Machine-learning estimates, not calculations

We ran estimated r²SCAN+rVV10 on NbAs(001) [I4₁md] on a TaRu(111) [P4/mmm] substrate and found that its work of separation is 4.6 J/m². When CoO(100) [Fm3̄m] on a Ba₂In₂O₅(100) [Ima2] substrate is calculated with estimated r²SCAN+rVV10, the work of separation is 1.2 J/m². When Co(110) [Fm3̄m] on a LuIr₂(110) [Fd3̄m] substrate is calculated with estimated r²SCAN+rVV10, the work of separation is 4 J/m². When Y₄C₅(010) [Pbam] on a ZnO(0001)A [P6₃mc] substrate is calculated with estimated r²SCAN+rVV10 (remark: this method failed a lab check: work of separation), the work of separation is 3.1 J/m².